Estimates, from a fitted model

For each compound: ML-estimated bulk modulus [GPa]; ML-estimated elastic modulus [GPa]; ML-estimated enthalpy of formation [eV/atom]; ML-estimated atomic volume [Å³]; ML-estimated total thermal conductivity [W m⁻¹ K⁻¹]
Ba2C3, 36.2, 34.1, -0.16, 24, 2.56
BaMn2Bi9 (P6/mmm), 37.2, 39.8, -0.20, 30, 4.74
orthorhombic Er6Bi2Rh (Imm2), 64, 78, -0.74, 27, 2.86
Dy2HgSe4, 62, 55, -1.56, 27, 1.16
CeRu4Ge12, 130, 182, -0.35, 17.0, 2.71
Cr0.8Mo0.2O2, 206, 269, -2.16, 9.9, 7.7
FeSnS (Pca21), 86, 142, -0.38, 17.1, 3.89
LaCa2O4, 105, 139, -3.35, 15.2, 2.59
Mg3P, 48.3, 79, -0.45, 21, 19.8
NiTi0.97V0.03F6, 19.5, 64, -3.07, 12.7, 2.92
Hg3MgNb2O9, 126, 122, -1.96, 12.8, 1.42
hexagonal Fe2GaC (P63/mmc), 180, 220, -0.07, 10.8, 13.6
Ti0.47Nb0.53, 132, 70, -0.04, 17.7, 15.3
Y2AlC, 84, 125, -0.54, 21, 12.7
Ni4As5, 123, 137, -0.30, 14.8, 18.7
CoSbTe, 99, 163, -0.26, 21, 5.4